Estimates for ideal, clean interfaces

Q: What does ML-r2SCAN+rVV10 give for Fm-3m TaN(100) on P43212 ZnP2(001) (remark: this method failed a lab check: work of separation)?
A: The work of separation is 1.17 J/m².

Task: estimate the ML-r2SCAN+rVV10 result for BaMoO3(100) on Rh(111).
Answer: work of separation 2.62 J/m²

Q: What does ML-r2SCAN+rVV10 give for SiC(11−20) (4H structure) with a Zr(0001) overlayer (remark: this method failed its lab check)?
A: The work of separation is 4.15 J/m².

Q: What does ML-r2SCAN+rVV10 give for BN(110) (zinc blende structure) with a CuZn(110) overlayer (remark: this method failed its lab check)?
A: The work of separation is 1.07 J/m².

Q: What does ML-r2SCAN+rVV10 give for PrMg(111) on KAgO(101) (remark: this method failed a lab check: work of separation)?
A: The work of separation is 1.26 J/m².

Q: What does ML-r2SCAN+rVV10 give for TaS2(0001) on K2PtCl6(100) (remark: this method failed a lab check: work of separation)?
A: The work of separation is 0.2 J/m².

Task: estimate the ML-r2SCAN+rVV10 result for TiAl-terminated Ti3AlN(111) (antiperovskite type) with a Be(0001) overlayer (remark: this method has passed no lab check, and failed one on pairs that react).
Answer: work of separation 3.82 J/m²

Q: What does ML-r2SCAN+rVV10 give for P6/mmm YCo5(10-10) on Pnma MoO3(100) (remark: this method failed a lab check: work of separation)?
A: The work of separation is 3.15 J/m².